Crystal, Functional, Remark, Work of interfacial separation per unit area [J/m^2]
Pt(001) bonded to fluorite-type CoSi2(110), ML-r2SCAN+rVV10, this method failed a lab check, 4.77
Al3Sc(111) on IrSi(010) (MnP structure), ML-r2SCAN+rVV10, this method failed a lab check, 3.35